Output of a DFT surrogate (not first-principles results)

crystal  functional  remark  dielectric constant κ (static)
glassy Ge–Te–Se–S (48 at.% Ge, 15 at.% Te, 11 at.% Se and 26 at.% S)  ML-r2SCAN meta-GGA  a learned potential made the glass  21.3